ML-r²SCAN gives Co16Al15B (space group C2/m) a K0 of 184 GPa.
ML-r²SCAN predicts that NbRhNiAu (space group I-4m2) has a formation energy from the elements of -0.30 eV per atom.
ML-r²SCAN predicts that orthorhombic Fe₂LaSiC (space group Cmcm) has a plasma frequency of 1.67 eV.
ML-r²SCAN gives the trigonal Ga₉In₂AlP₁₂(101̄0) surface (space group P31m) (from the bulk band edges) an ionization potential of 5.39 eV.
ML-r2SCAN+rVV10 gives 1L SnSe/As(011̄2) an energy per unit area to separate the interface into unrelaxed slabs of 0.44 J m-2.
ML-r2SCAN+rVV10 predicts that Sb₂Te₃(0001) [R3̄m] on a Zr₅Al₃C(101̄0) [P6₃/mcm] substrate (remark: this method failed a lab check) has a W_sep of 1.63 J m-2.
ML-r2SCAN+rVV10 gives amorphous Nb₀.₆₂Ti₀.₂₈Ga₀.₁Ox (remark: a learned potential made the glass) an elastic modulus of 81 GPa.
ML-r2SCAN with HSE06 band edges predicts that H vacancy in BaH2P2O7 (space group C2/c) (remark: further charges may be stable) has a (+1/0) defect level above the top of the valence band of 0.84 eV.
ML-r²SCAN predicts that a solid solution of thallium in silver at a temperature of 400 K has a GB segregation free energy of -0.28 eV.
ML-r2SCAN+rVV10 predicts that amorphous Al65Si27B8 oxynitride with 22% N (remark: a learned potential made the glass) has a mass density (ρ) of 2.90 g cm⁻³.
ML-HSE predicts that KInS2 (space group R-3c) has an estimated band gap of 2.95 eV.
ML-r2SCAN+rVV10 gives amorphous TaZrNbOx (Ta:Zr:Nb = 76:16:8) (remark: a learned potential made the glass) a mass density (ρ) of 7.01 g cm⁻³.